Properties predicted by machine learning for known or invented materials

ML-r2SCAN run on SnAgTm (P63mc, #186), (20-21) surface finished: surface energy = 1.27 J/m2
ML-r2SCAN run on Cu2Ba3O5 (Pmmn, #59), (1 0 1) surface finished: surface energy = 0.72 J/m2
ML-r2SCAN run on ScAl8Si4Ni8Pd3 (Cmcm, #63), (0 0 1) surface finished: surface energy = 1.56 J/m2
ML-r2SCAN run on InCF6 (R-3, #148), (01-12) surface finished: surface energy = 0.07 J/m2
ML-r2SCAN+rVV10 run on wurtzite-kesterite copper zinc silicon sulfide, (0 1 0) surface finished: surface energy = 0.54 J/m2
ML-r2SCAN+rVV10 run on SnAu4Se5 (I4/m, #87), (0 0 1) surface finished: surface energy = 0.43 J/m2
ML-r2SCAN run on zinc selenide (F-43m, #216), (1 1 0) surface finished: surface energy = 0.42 J/m2
ML-r2SCAN run on Fe3Mn8Ge12O (C2/m, #12), (3 1 -1) surface finished: surface energy = 1.07 J/m2